Neither calculated nor measured, every value below is a machine-learned model's estimate of what the named method would find. Some random noise has been added.

The ML-predicted HSE06 result for the defect-defect binding energy of the In_W substitutional defect with a single O atom replacing Se as its nearest neighbour in monolayer WSe2 (remark: all defects neutral) is 0.7 eV.
Q: What is the ML-predicted r2SCAN interfacial segregation energy for an extra Zn atom between lattice sites at an interface site in the Li/SiGe(110) stack (remark: an idealized interface)? A: -1.81 eV.
The table lists the ML-predicted r2SCAN relaxed separation work for an interface holding a sheet density of 5.7e14 H atoms per cm² between CoAl(110) and rhombohedral MoB2-type MoB2(10-14) (remark: not checked against measurements) as 2.2 J/m².
For Mg(0001) bonded to LaB6(111) (calcium hexaboride structure) with 4.2 O atoms per square nanometre in between (remark: not checked against measurements), ML-predicted r2SCAN gives the relaxed work of separation (impurity left on the energetically preferred surface) as about 0.6 J/m2.
Note that the ML-predicted HSE06 pair binding energy (neutral charge states, negative if unbound) for the Zn interstitial and a single Ni interstitial on neighbouring sites in SiGe (F-43m) is 0.9 eV.
If ML-predicted HSE06 is used for the Ni-on-Hf substitution as a nearest neighbour of S at a site normally held by O in hafnon, HfSiO4, the resulting pair binding energy (neutral charge states, negative if unbound) is 2.4 eV.
The short answer is that the ML-predicted HSE06 complex binding energy (sum of the two neutral formation energies minus that of the neutral pair) for the W_i defect as a nearest neighbour of a single Zr atom replacing Ga in β-Ga2O3 is -0.27 eV.
Method: ML-predicted r2SCAN+rVV10; property: film-substrate work of separation (including relaxation, with the impurity remaining on the surface where it is more stable); structure: CuAl2-type Ta2B(101) covered first with N impurities at 1.1e15 cm⁻² and then with Ag(001) (remark: this method has passed no lab check, and failed one on pairs that react); value: 1.3 J/m².
For C at an interstitial site added to a single S3V defect in Si (remark: all defects neutral), the incremental interstitial binding energy expected from ML-predicted HSE06 is 1.20 eV.
Going by ML-predicted r2SCAN+rVV10, the relaxed separation work for a film of Ta(110) on fluorite-type SrF2(111) with C at a dose of 4.3e14 cm^-2 at the interface (remark: this method failed a lab check: a work of adhesion's change between two substrates) should be about 0.72 J/m².
Applied to the Pb/Si(001) interface with substitutional Be on the Si site (remark: an idealized interface), ML-predicted r2SCAN gives the interfacial dopant segregation energy as -0.9 eV.
In ML-predicted HSE06, the trapping energy (energy released when the neutral cluster binds one more neutral interstitial) associated with the complex formed when the Na_i defect joins a monovacancy with four C substituted in its first shell in Ge (Fd-3m) is 3.9 eV.
Within the ML-predicted HSE06 approximation, the neutral-interstitial binding energy for a cluster of one Sb substituted next to a vacancy in Si after capturing the Ni interstitial takes the value about 3.2 eV.
Question: For the F_O substitutional defect adjacent to Zn substituting for Si in α-quartz SiO2, what is the neutral binding energy (referenced to the two isolated neutral defects, positive if pairing is favoured) in ML-predicted HSE06? Answer: about 7.0 eV.
The pair binding energy (neutral charge states, negative if unbound) obtained with ML-predicted HSE06 for a complex of the Mn_Ge substitutional defect and one W atom in an interstitial position at nearest-neighbour separation in SiGe is about 1.96 eV.
Our ML-predicted r2SCAN+rVV10 estimate of the work of separation after relaxation for Re(0001) deposited over a sheet density of 6.1e14 N atoms per cm² on Pb-ended PbTiO3(100) (tetragonal perovskite structure) (remark: this method failed a lab check: a work of adhesion's change between two substrates) is about 0.49 J/m2.
This section concerns Bi occupying one Si site at the boundary between SiGe3(001) and a film of amorphous Hf0.7Ga0.3O1.85 (remark: an idealized interface; a learned potential made the glass), whose bulk-to-interface segregation energy in ML-predicted r2SCAN is -0.50 eV.
For an interstitial Mn atom and Au at a site normally held by Cu in adjacent positions in the Cu2O lattice, the neutral-pair binding energy expected from ML-predicted HSE06 is about 1.2 eV.
